## Li2H2O5 in No. 11
ML-r2SCAN+rVV10 shifted to the HSE06 gap results
refractive index at 589 nm: 1.62

## CaNb2O3(AsO4)2 in No. 15, (1 0 -1) face, from the bulk band edges
ML-HSE06 hybrid DFT results
electron affinity: 4.83 eV

## CaSc4Si3 in No. 123, (1 0 2) face
ML-r2SCAN meta-GGA results
tensile surface stress averaged over directions: 1.03 N/m

## MgSc2InGa8 in No. 38
ML-r2SCAN meta-GGA results
reflectance (550 nm): 70.6 %